Surrogate-model predictions

Q: What does estimated r2SCAN give for Hf-site In with an adjacent Hf vacancy [-5] in HfO2 in P21/c (monoclinic)?
A: The long-range migration barrier is 2.32 eV.

Q: What does ML-estimated HSE06 give for the B-on-C substitution paired with a single Cu interstitial at nearest-neighbour distance in 4H-SiC?
A: The energy released by the reaction B_C(-1) + Cu_i(+1) → B_C–Cu_i(0) is 1.19 eV.